Surrogate-model predictions

crystal  theory  remark  result
Pm3̄m SrMg(111) on top of Pbam Ru₅Si₃(010)  ML-predicted r²SCAN+rVV10  -  separation work 2.75 J/m2
Cmcm Hf₃AlN(010) on top of I4/mcm Hf₂Ge(101)  ML-predicted r²SCAN+rVV10  -  separation work 3.88 J/m2
Im3̄m Li(100) on top of P4₂/nmc ZrO₂(001)  ML-predicted r²SCAN+rVV10  this method failed a lab check: work of separation  separation work 1.39 J/m2
P-6m2 MoP(10-10) on P-3m1 CaCd2Sb2(01-11)  ML-predicted r²SCAN+rVV10  this method failed a lab check: work of separation  separation work 1.02 J/m2
Fd3̄m LaNi₂(100) on top of Pm3̄m TiTc(111)  ML-predicted r²SCAN+rVV10  -  separation work 3.53 J/m2
P6₃/mmc Hf₂S(101̄0) on top of P6₃/mmc Ta₂AlC(0001)  ML-predicted r²SCAN+rVV10  -  separation work 3.61 J/m2
Cmcm CaTi₂O₄(001) on top of Pm3̄m PrHg(111)  ML-predicted r²SCAN+rVV10  -  separation work 1.83 J/m2
Pa3̄ PdAs₂(100) on top of Pm3̄m YbIn(100)  ML-predicted r²SCAN+rVV10  -  separation work 2.4 J/m2
P6₃/m Nb₃S₄(101̄0) on top of Pm3̄m TmIn₃(100)  ML-predicted r²SCAN+rVV10  -  separation work 1.73 J/m2
I4/mmm NbGa3(101) on Cmcm SrSn(010)  ML-predicted r²SCAN+rVV10  -  separation work 1.29 J/m2
I4/mmm Pt₂Si(101) on top of I4/mmm Dy₂O₂Te(102)  ML-predicted r²SCAN+rVV10  this method failed a lab check: work of separation  separation work 1.23 J/m2
Pm3̄m FeRh(100) on top of I4/mmm Sr₂TiO₄(001)  ML-predicted r²SCAN+rVV10  this method failed a lab check: work of separation  separation work 1.69 J/m2
Ag(001)/B-terminated rhombohedral MoB2-structured MoB₂(0001)  ML-predicted r²SCAN+rVV10  this method has passed no lab check, and failed one on pairs that react  ideal work of separation (W_sep) 2.25 J/m2
P4₂/nmc Zn₃P₂(001) on top of P4̄3m Cu₃TaSe₄(100)  ML-predicted r²SCAN+rVV10  -  separation work 0.78 J/m2
Im3̄m Nb(110) on top of P2₁/c NdPO₄(001)  ML-predicted r²SCAN+rVV10  this method failed a lab check: work of separation  separation work 1.57 J/m2
P63/mmc Ti2GaN(0001) on Fd-3m Ti2C(111)  ML-predicted r²SCAN+rVV10  -  separation work 5.57 J/m2
Pnma Cr₃C₂(101) on top of Im3̄m Li(110)  ML-predicted r²SCAN+rVV10  -  separation work 2.14 J/m2
Ag(001) on Al-ended AlB2(0001) (aluminium diboride structure)  ML-predicted r²SCAN+rVV10  this method has passed no lab check, and failed one on pairs that react  ideal work of separation (W_sep) 2.19 J/m2
Fm3̄m Pt(111) on top of I4̄2m Cu₂CdSnTe₄(101)  ML-predicted r²SCAN+rVV10  this method failed a lab check: work of separation  separation work 2.31 J/m2
Pm3̄m HoRh(111) on top of Fm3̄m PbF₂(111)  ML-predicted r²SCAN+rVV10  this method failed a lab check: work of separation  separation work 1.73 J/m2
P6₃/mmc Mg(101̄0) on top of P6₃22 SrTa₄O₁₁(101̄2)  ML-predicted r²SCAN+rVV10  this method failed a lab check: work of separation  separation work 1.36 J/m2
Pd(111)/C(110) (diamond type)  ML-predicted r²SCAN+rVV10  this method failed its lab check  ideal work of separation (W_sep) 4.06 J/m2
Co(0001)/B-terminated aluminium diboride-structured TiB₂(0001)  ML-predicted r²SCAN+rVV10  this method has passed no lab check, and failed one on pairs that react  ideal work of separation (W_sep) 5.17 J/m2
Fd3̄m TiW(110) [bcc (110)] on top of Pm3̄m ScPd₃(110)  ML-predicted r²SCAN+rVV10  -  separation work 4.33 J/m2
P6̄m2 WN(101̄0) on top of P4/nmm CaHCl(001)  ML-predicted r²SCAN+rVV10  this method failed a lab check: work of separation  separation work 0.34 J/m2
Pm3̄m TiRu(110) on top of P6₃/m Nb₃Se₄(101̄0)  ML-predicted r²SCAN+rVV10  -  separation work 2.04 J/m2
R3̄m CuCrO₂(112̄0) on top of P6₃/mmc MoSe₂(0001)  ML-predicted r²SCAN+rVV10  -  separation work 0.61 J/m2
Pa3̄ CuS₂(100) on top of R3̄m RbLuO₂(0001)  ML-predicted r²SCAN+rVV10  this method failed a lab check: work of separation  separation work 0.54 J/m2
Pm-3m ZrRh3(111) on I4/mcm Nb5Si3(101)  ML-predicted r²SCAN+rVV10  -  separation work 4.68 J/m2
Pmmn Cu3Sn(100) on P42/m La2Pd2O5(110)  ML-predicted r²SCAN+rVV10  this method failed a lab check: work of separation  separation work 1.34 J/m2
P6₃/mmc Co(0001) on top of Cmcm LaRh(010)  ML-predicted r²SCAN+rVV10  -  separation work 2.57 J/m2
Fm3̄m Fe₃Si(110) on top of I4₁/amd BaCu₂O₂(100)  ML-predicted r²SCAN+rVV10  this method failed a lab check: work of separation  separation work 1.58 J/m2